* Y₃Au₃Bi₄ (No. 220), Mg_Y: ML-DD-RSH-CAM (remark: further charges may be stable) (+/0) defect level below the bottom of the conduction band 0.67 eV